Estimates, from a fitted model

compound | ML-estimated band gap [eV]
CuSbPbS0.8Se2.2 = 0.95
Na0.25Rb0.75ZnAs = 1.05
BiBrHgO2 = 2.61
cubic BaO0.1S0.9 [#225] = 3.51
K2In(NaS2)2 = 3.05
Cs2Na0.8Li0.2LuCl6 = 7.44
cubic HgS4Sc2 [#227] = 1.67
monoclinic Cu0.8Ag0.2AuSe4 [#11] = 0.55
Cl3Co = 2.27
Ce0.6La0.4O1.9 = 3.32
Cs4ErAg21S14 = 1.44
Ba2MgSb3Tl = 0.21
Cs2SrCdI6 = 3.68
rhombohedral K3S3Sb [#160] = 2.80
CsPb2Cl4.06I0.94 = 3.77
monoclinic Cl2N2SiSr2 [#12] = 3.87
Mn0.05Ca0.95Nb4O8 = 0.36
Re0.85Cl0.15O3 [Pm-3m] = 3.35
Sc0.95Y0.05N = 1.26
EuO3W = 0.62
Ba2.76Ca0.24Lu2O6 = 4.57
Xe0.97Be0.03 = 8.57
B5Ca2ClO9 = 6.89
CdO0.4S0.6 = 1.99